{"compound": "NiCr4Mn3O16", "space_group": "P63/mcm, #193", "method": "ML-r²SCAN+U", "energy offset of the next same-spin conduction band [eV]": 0.0}